Machine-learning estimates for possibly hypothetical materials (not first-principles results)

With ML-r2SCAN+rVV10, we obtain for In₂VTe₅ in No. 166 an estimated electronic band gap of 0.00 eV. With ML-r2SCAN+rVV10 with HSE06 band edges, we obtain for monolayer MoSe2 on NiSi2(111) (remark: this method failed a lab check) an E_c − E_F at the interface of 0.70 eV. With ML-DFT (r2SCAN), we obtain for the NiAuSi₂ (01-12) surface in No. 164 a workfunction of 4.88 eV. With ML-r2SCAN+rVV10, we obtain for Ga2SbAs in P-4m2 a shear modulus of 39.4 GPa. With ML-r2SCAN+U, we obtain for Sr₃P₅O₁₂ in No. 142 an average electron effective mass of 14.7 m0. With ML-HSE06 on a learned potential's paths, we obtain for Ca migration by the vacancy mechanism in CaPt2O4 in I41/a (charge: 2, path: the easiest) a migration barrier E_m of 1.59 eV. Calculations on Sc6Ru5Ga in Immm with ML-DFT (r2SCAN) yield a K_0 of 141 GPa. With ML-r2SCAN+rVV10 with HSE06 band edges, we obtain for single-layer ZrS₃ on an Al(100) electrode (remark: this method failed a lab check) an E_c − E_F at the interface of 0.11 eV. Calculations on Y₉Ga₃N₂ in No. 146 with ML-DFT (r2SCAN) yield an unscreened plasma frequency of 1.54 eV. Calculations on a neutral Co vacancy in CoCuIn6 in Pmn21 (Co-rich) with ML-DFT (r2SCAN) yield a defect formation enthalpy ΔH_f of 0.23 eV. With ML-DFT (r2SCAN), we obtain for BiZnF₇ in No. 74 (remark: without LO-TO splitting) a top zone-centre optical mode of 624 cm^-1. With ML-r2SCAN with HSE06 band edges, we obtain for a C dopant on a N site in calcium silicon nitride (CaSiN₂) in No. 61 (in the growth limit that most favours this defect) (remark: further charges may be stable) an E_form (E_F at midgap) of 1.30 eV. Calculations on a F dopant on a Se site in RhSbSe in No. 198 with ML-hybrid DFT (HSE06) (remark: further charges may be stable) yield a (+1/0) defect level above the top of the valence band of 1.10 eV. Calculations on the NpCu₂Ge₂ (1 0 5) surface in No. 139 with ML-DFT (r2SCAN) yield a workfunction of 3.69 eV. With ML-hybrid DFT (HSE06), we obtain for amorphous Si₀.₇₁Al₀.₂Sr₀.₀₉O₁.₈₁ (remark: a learned potential made the glass) an estimated bandgap with tail states of 5.72 eV. With ML-r2SCAN+rVV10 with HSE06 band edges, we obtain for the hexagonal NiSb(10-10)/cubic InAs(110) interface (remark: this method failed a lab check) an E_c − E_F at the interface of -0.28 eV. Calculations on ScHfAg₃Co in No. 198 with ML-r2SCAN, quasi-harmonic to first order yield a mean linear thermal expansion coefficient at 300 K from r2SCAN of 13.2 ppm/K. Calculations on a neutral Zn vacancy in Pr₂ZnBi₄ in No. 115 (zinc chemical potential at its upper limit) with ML-DFT (r2SCAN) yield a defect formation enthalpy ΔH_f of 0.65 eV. With ML-DFT (r2SCAN), we obtain for Pa₃SnN₄ in No. 123 an enthalpy of formation of -1.65 eV per atom. Calculations on amorphous Zr₀.₅₄Si₀.₄₆O₂ with ML-r2SCAN+rVV10 (remark: a learned potential made the glass) yield a Young's modulus of 94 GPa. With ML-DFT (r2SCAN), we obtain for the CaCo₂Ge₂ (1 0 5) surface in No. 139 a workfunction of 3.54 eV. With ML-DFT (r2SCAN), we obtain for V₂Gd₂Hg₆B₆Br in No. 139 a shear modulus of 28.7 GPa. Calculations on Y₂ZrZn₆ in No. 191 with ML-DFT-PBEsol yield an enthalpy of formation of -0.37 eV per atom. With ML-DFT (r2SCAN), we obtain for Sc₃Zr₂N₅ in No. 12 a shear modulus of 177 GPa.